README: all listed values are machine-learned estimates of what the stated method would give and should not be cited as calculations or measurements. Some random noise has been added.

This section concerns the Pt(111)/YF3(010) (β-YF3 structure) boundary decorated with a sheet density of 3.6e14 sulfur atoms per cm² (remark: not checked against measurements), whose relaxed separation work (lower of the values for leaving the impurity on the film or on the substrate) in ML-estimated DFT (r2SCAN) is 0.19 J/m2.
When Ta(110)/MgO(110) (rock salt structure) with 9.2 atoms of boron per square nanometre between film and substrate (remark: not checked against measurements) is treated with ML-estimated DFT (r2SCAN), the work of separation is about 2.4 J/m2.
For Rh(111) in contact with ZrO2(-111) (baddeleyite structure) across an interface containing an amount of nitrogen equivalent to 0.80 ML (remark: not checked against measurements), we find the ML-estimated DFT (r2SCAN) relaxed work of separation to be 0.1 J/m2.
Modelling Ru(0001) on SrO(001) (rock salt structure) with nitrogen impurities at 8.7e14 cm⁻² trapped beneath the film (remark: not checked against measurements) with ML-estimated DFT (r2SCAN), one finds that the interfacial work of separation is 0.6 J/m2.
With ML-estimated DFT (r2SCAN), the relaxed work of separation (cost per unit area of detaching the film, with the impurity on the more favourable face) for the Cr(110)/Ta2O5(111) (B-type pentoxide structure) boundary decorated with nitrogen at 0.19 monolayer coverage (remark: not checked against measurements) is 1.2 J/m2.
The value we adopt for the ML-estimated DFT (r2SCAN) impurity-modified work of separation of Ni(111) on TaN(001) (rock salt structure) with 9.4e14 oxygen atoms per square centimetre between them (remark: not checked against measurements) is about 1.48 J/m2.
For the work of separation after relaxation for Al3Sc(111) on NbB(010) (CrB structure) with fluorine at a dose of 9.6e14 cm^-2 between them (remark: this method has passed no lab check, and failed one on pairs that react), the ML-estimated r²SCAN+rVV10 value is 1.3 J/m2.
The ML-estimated r²SCAN+rVV10 data give the impurity-modified work of separation for the Os(0001)/TiSi2(010) (C54 structure) interface after the addition of 11.1 atoms of carbon per square nanometre (remark: this method has passed no lab check, and failed one on pairs that react) as 3.7 J/m2.
